# Values estimated by a neural network for possibly hypothetical materials

With ML-hybrid DFT (HSE06), we obtain for the C$_{28}$H$_{24}$O$_4$S$_4$ (01$\bar{1}$) surface in P$\bar{1}$, triclinic (from the bulk band edges) an E$_{vac}$ − E$_{VBM}$ of 5.67 eV.
Calculations on the (102) surface of BiSbSe3 in Pnma (from the bulk band edges) with ML-r²SCAN+rVV10 yield an E$_{vac}$ − E$_{VBM}$ of 5.47 eV.
With ML-hybrid DFT (HSE06), we obtain for the AgZn$_2$InSe$_4$ (001) surface in I$\bar{4}$2m, tetragonal (from the bulk band edges) an E$_{vac}$ − E$_{VBM}$ of 5.79 eV.
With ML-DFT (r2SCAN), we obtain for the Ag$_2$MgGeS$_4$ (110) surface in I$\bar{4}$, tetragonal (from the bulk band edges) an E$_{vac}$ − E$_{VBM}$ of 6.42 eV.